Surrogate-model predictions

| Crystal | Functional | Remark | Work of interfacial separation [J/m2] |
|---|---|---|---|
| SrZn2P2(0001) [P-3m1] covered by CuAl(001) [C2/m] | ML-estimated r²SCAN+rVV10 | this method failed a lab check: work of separation | 1.63 |
| CuBSe2(101) [I-42d] covered by Ni2Ge(001) [Pnma] | ML-estimated r²SCAN+rVV10 | this method failed a lab check: work of separation | 2.12 |